AgCo₂F₆ (space group C2, no. 5); ML-r2SCAN+U+rVV10 shifted to the HSE06 gap; direct optical absorption coefficient α at λ = 589 nm 15 per μm
Rb₂BaPuO₆ (space group Fm-3m, no. 225); ML-r2SCAN shifted to the HSE06 gap + SOC; direct optical absorption coefficient α at λ = 589 nm 0 per μm
SnDy₂MnO₅ (space group Pnma, no. 62); ML-r2SCAN+U shifted to the HSE06 gap; direct optical absorption coefficient α at λ = 589 nm 0 per μm
Nd₂MnO₄ (space group P4₂/ncm, no. 138); ML-r2SCAN+U shifted to the HSE06 gap; direct optical absorption coefficient α at λ = 589 nm 0 per μm
Ba₅SrO₆ (space group Cmce, no. 64); ML-r2SCAN+rVV10 shifted to the HSE06 gap; direct optical absorption coefficient α at λ = 589 nm 0 per μm
Rb₃Mo₂O₈H (space group C2/m, no. 12); ML-r2SCAN shifted to the HSE06 gap; direct optical absorption coefficient α at λ = 589 nm 0 per μm
K₄Mn₃O₆ (space group P-1, no. 2); ML-r2SCAN+U shifted to the HSE06 gap; direct optical absorption coefficient α at λ = 589 nm 0 per μm
SrPbSe₂ (space group P4/mmm, no. 123); ML-r2SCAN shifted to the HSE06 gap + SOC; direct optical absorption coefficient α at λ = 589 nm 29 per μm
Gd₃Zr₂In₅N₂O₁₃ (space group P-1, no. 2); ML-r2SCAN shifted to the HSE06 gap; direct optical absorption coefficient α at λ = 589 nm 0 per μm
RbSbPSe₃ (space group C2/m, no. 12); ML-r2SCAN+rVV10 shifted to the HSE06 gap; direct optical absorption coefficient α at λ = 589 nm 1 per μm
KLi₂SrF₈ (space group P-1, no. 2); ML-r2SCAN shifted to the HSE06 gap; direct optical absorption coefficient α at λ = 589 nm 0 per μm
Ra7Sr5W4N16 (space group P21); ML-r2SCAN shifted to the HSE06 gap; direct optical absorption coefficient α at λ = 589 nm 0 per μm